{"formula": "cubic PbPt₄La", "sg": "F-43m", "xc": "ML-DFT (r2SCAN)", "plasma frequency [eV]": 3.26}
{"formula": "GaN (10-10)–Ba interface", "xc": "ML-DFT (r2SCAN)", "interface energy [J/m²]": 0.48}
{"formula": "ZnTe/In0.5Al0.5As on In0.5Al0.5As(001)", "xc": "ML-HSE06+SOC", "remark": "this method failed a lab check", "electron barrier from the first layer into the second [eV]": -0.89}
{"formula": "triclinic Na₈SiGeO₈", "sg": "P1", "case": "sodium self-interstitial, Δμ at the growth limit of lowest defect ΔH_f", "xc": "ML-r2SCAN with HSE06 band edges", "remark": "further charges may be stable", "formation energy with Fermi level in mid gap [eV]": -0.17}
{"formula": "cubic SrCsF₃", "sg": "Pm-3m", "xc": "ML-DFT (r2SCAN)", "energy of formation [eV per atom]": -3.65}
{"formula": "Ba3SrPu2O9", "sg": "C2", "xc": "ML-r2SCAN+U", "mean electron mass [electron masses]": 33}
{"formula": "TiS on AlN(0001)", "xc": "ML-DFT (r2SCAN)", "interface energy [J/m²]": 1.54}
{"formula": "tetragonal CeRb₂I₂Cl₄", "sg": "I4/mmm", "xc": "ML-r2SCAN+rVV10", "mean electron mass [electron masses]": 37}
{"formula": "orthorhombic In₂Ba₃P₄", "sg": "Pnnm", "case": "neutral vacancy on the barium sublattice, Ba-rich conditions", "xc": "ML-r2SCAN+rVV10", "defect formation energy [eV]": 4.75}
{"formula": "monoclinic InPdBa₄(10-1) slab", "sg": "C2/c", "xc": "ML-RPBE", "adsorption energy of H by RPBE [eV]": -0.43}
{"formula": "orthorhombic PbO₄C(100) slab", "sg": "Pmma", "xc": "ML-r2SCAN+rVV10", "ionization potential [eV]": 7.78}
{"formula": "Au (111) deposited on rock salt-structured ScN (001)", "xc": "ML-r2SCAN+rVV10", "remark": "this method failed a lab check", "work of separation [J/m²]": 1.34}
{"formula": "crystalline Sr₃W/a-ZrO₂ stack", "xc": "ML-DFT (r2SCAN)", "remark": "a learned potential made the glass; this method failed a lab check", "effective work function [eV]": 3.49}
{"formula": "In₂AsP (001)–LaPd₃ interface", "xc": "ML-DFT (r2SCAN)", "interface energy [J/m²]": -0.07}
{"formula": "amorphous Al53Si47 oxynitride with 39% N", "xc": "ML-DFT (r2SCAN)", "remark": "a learned potential made the glass", "formation energy [eV/atom]": -2.22}
{"formula": "AgSc2O2(PO4)", "sg": "Pna21", "xc": "ML-r2SCAN+rVV10", "mean electron mass [electron masses]": 0.77}